Neither calculated nor measured, every value below is a machine-learned model's estimate of what the named method would find. Some random noise has been added.

The surrogate r2SCAN data give the interfacial work of separation for Cr(110)/TaN(001) (rock salt structure) with 1.2e15 atoms/cm² of F between film and substrate (remark: not checked against measurements) as 1.21 J/m².
In surrogate r2SCAN, the impurity-modified work of separation associated with TiN(001) in contact with TaSi2(10-11) (C40 structure) across an interface containing O at 0.19 monolayer coverage (remark: not checked against measurements) is 0.64 J/m2.
Next is the Au(001)/PtCoO2(01-12) (delafossite structure) interface with P at a dose of 1.3e15 cm^-2 (remark: this method has passed no lab check, and failed one on pairs that react), where surrogate r2SCAN+rVV10 puts the separation energy per unit area (after relaxation, impurity kept on the side that minimizes the energy) at about 1.8 J/m2.
Surrogate r2SCAN puts the relaxed work of separation (impurity left on the energetically preferred surface) for wolframite-type InTaO4(010) covered first with 13.4 atoms of H per square nanometre and then with Ag(111) (remark: not checked against measurements) at 0.4 J/m2.
Question: For a layer of Au(001) on a substrate of NaCl(001) (rock salt structure) with 9.0 atoms of C per square nanometre sandwiched between them (remark: not checked against measurements), what is the interfacial work of separation in surrogate r2SCAN? Answer: 0.04 J/m2.
In surrogate r2SCAN+rVV10, the relaxed interfacial work of separation associated with the Ag(111)/α-cristobalite-type SiO2(101) interface after the addition of 9.8 atoms/nm² of H (remark: this method failed a lab check: a work of adhesion's change between two substrates) is 0.56 J/m2.
According to surrogate r2SCAN, the work of separation for the Pt(111)/Pt-ended PtCoO2(0001) (delafossite structure) boundary decorated with F at 0.57 monolayer coverage (remark: not checked against measurements) equals 1.4 J/m².
Here the impurity-modified work of separation for an overlayer of In(101) on Si2N2O(010) (sinoite structure) with B at a dose of 5.8e14 cm^-2 at the buried interface (remark: not checked against measurements) is given by surrogate r2SCAN as 0.70 J/m².
